# Surrogate-model predictions for real and hypothetical materials

When AlGaAg2F8 (space group Pnna) is calculated with ML-r²SCAN, the θ_Debye is 288 K.
We ran ML-r²SCAN on Zr4Pd5Sb5 (space group I-4) and found that its θ_Debye is 282 K.
We ran ML-r²SCAN on NF₄In (space group F4̄3m) and found that its θ_Debye is 247 K.
When Sr2Zn4GaSi5C (space group P-3m1) is calculated with ML-r²SCAN, the θ_Debye is 408 K.
When ZnSi₆P₂H₃N₄ (space group Pm) is calculated with ML-r²SCAN, the θ_Debye is 468 K.
We ran ML-r²SCAN on Ca₄AlGa₇Ag₂Pt₆ (space group P4̄m2) and found that its θ_Debye is 207 K.
When BaYLa2 (space group R3m) is calculated with ML-r2SCAN+rVV10, the θ_Debye is 147 K.
When Ba₂Fe₂Ge₄O₁₃ (space group C2/m) is calculated with ML-r2SCAN+U, the θ_Debye is 395 K.
When SrFe2I8 (space group C2/m) is calculated with ML-r2SCAN+U+rVV10, the θ_Debye is 102 K.
When Ca₄ZnBa₃ (space group P4/mmm) is calculated with ML-r²SCAN, the θ_Debye is 159 K.
We ran ML-r2SCAN+U on Ca2Ta2Fe3WO12 (space group R3m) and found that its θ_Debye is 470 K.
We ran ML-r²SCAN on Y₁₀MgAlFeNi₁₁ (space group Cmmm) and found that its θ_Debye is 294 K.
When Mg3Ti8Zn6Ga3Rh4 (space group P-3) is calculated with ML-r²SCAN, the θ_Debye is 384 K.
When Pr₄Si₅Pd₃Pt₃Se₅ (space group P6₃/mmc) is calculated with ML-r²SCAN, the θ_Debye is 281 K.
When SrBiPd₁₀Pt₄ (space group I4̄m2) is calculated with ML-r²SCAN, the θ_Debye is 233 K.
We ran ML-r²SCAN on Mo₂RhF₆ (space group Pnnm) and found that its θ_Debye is 241 K.
When Hf2Si (space group Fd-3m) is calculated with ML-r²SCAN, the θ_Debye is 321 K.
When Ba4ZnFe (space group P4/mmm) is calculated with ML-r²SCAN, the θ_Debye is 133 K.
When C₁₀H₁₂N₂O₂ (space group P1̄) is calculated with ML-r2SCAN+rVV10, the θ_Debye is 347 K.
When Ca₅Al₆Ga₄Pt₁₅ (space group P3m1) is calculated with ML-r²SCAN, the θ_Debye is 287 K.
We ran ML-r2SCAN+rVV10 on Ga₂Te₂Se (space group Cc) and found that its θ_Debye is 203 K.
We ran ML-r²SCAN on Sr₂Mg₇F₁₈ (space group C2) and found that its θ_Debye is 484 K.
When InSiSe₃ (space group P3̄1m) is calculated with ML-r2SCAN+rVV10, the θ_Debye is 218 K.
We ran ML-r²SCAN on Nb2MoPt4Au2S12 (space group Pnma) and found that its θ_Debye is 219 K.
We ran ML-r²SCAN on SB₄O₇ (space group Pmn2₁) and found that its θ_Debye is 941 K.
When Mg6IrZn5 (space group P2/m) is calculated with ML-r²SCAN, the θ_Debye is 310 K.
When MnIn2Si4Te2S12 (space group C2/c) is calculated with ML-r2SCAN+rVV10, the θ_Debye is 244 K.
When Hf₄ZnMg (space group C2/m) is calculated with ML-r²SCAN, the θ_Debye is 262 K.
When Ti3ZrC2Sb2 (space group P3m1) is calculated with ML-r²SCAN, the θ_Debye is 382 K.
We ran ML-r²SCAN on Ti₂MoGeC (space group Cmcm) and found that its θ_Debye is 539 K.
We ran ML-r²SCAN on Zr₄TiSi (space group P4/mcc) and found that its θ_Debye is 384 K.
When Sr₆Sb₃As (space group P2₁/c) is calculated with ML-r2SCAN+rVV10, the θ_Debye is 175 K.